Calculated results with some random noise added

bixbyite indium sesquioxide, complex formed by substitutional Zn on the In site and a missing In atom by approximate HSE06 (remark: the host may rearrange around Zn_In–v_In(+1); the host may rearrange around Zn_In–v_In(0)) → (+/0) level's depth below the conduction band minimum 1.48 eV
β-trisilicon tetranitride [P6_3/m], complex formed by substitutional B on the Si site and substitutional C on the Si site by approximate HSE06 → (+/0) level's depth below the conduction band minimum 5.43 eV